A fitted model's guesses for known or invented materials

- RuPd₂Te₆ (space group C2/m): ML-r2SCAN meta-GGA ΔE_f -0.30 eV atom⁻¹
- Cu, dilute P solute: ML-r2SCAN meta-GGA enthalpy of dissolution of the solute from its elemental form 0.19 eV
- Y₃Cr₆In₂Bi₆As₉ (space group P6₃/mmc): ML-r²SCAN+rVV10 predicted band gap 0.00 eV
- Ni₃Fe₆TeO₁₅ (space group R32): ML-r²SCAN+U and HSE06 ε_inf 5.18
- amorphous Si₀.₆₈Bi₀.₂₃Ba₀.₀₉O₀.₇₇N₀.₆₈₃: ML-r²SCAN+rVV10 (remark: a learned potential made the glass) mass density ρ_m 4.50 g cm⁻³
- ZnGa₂SnS₆ (space group R3), migration of the Zn interstitial, ion charge: 2, path: the easiest: ML-r²SCAN on a learned potential's paths migration energy 0.92 eV
- HoZn₅(101̄0) surface (space group P6₃/mmc): ML-r2SCAN meta-GGA surface energy σ 1.29 J/m2
- crystalline Ir3Sc on amorphous HfO2: ML-r2SCAN meta-GGA (remark: a learned potential made the glass) unrelaxed work of separation 3.55 J/m2
- amorphous As5Te57Se38: ML-r²SCAN+rVV10 (remark: a learned potential made the glass) modulus of elasticity in tension 17.1 GPa
- NiGa5Sb (space group P4/mmm): ML-r2SCAN meta-GGA ω_p 7.16 eV
- Mg₂CdTe₃ (space group Cmc2₁), point defect F_Te: ML-HSE06 hybrid DFT (remark: further charges may be stable) (+/0) donor level above the valence band 1.84 eV
- CdTe/Cd₀.₈₇₅Mg₀.₁₂₅Se₀.₂₅Te₀.₇₅ on a (001) Hg₀.₂₅Mg₀.₇₅Te substrate: ML-HSE06 + SOC (remark: this method failed a lab check) ΔE_v (CdTe relative to Cd₀.₈₇₅Mg₀.₁₂₅Se₀.₂₅Te₀.₇₅) 0.19 eV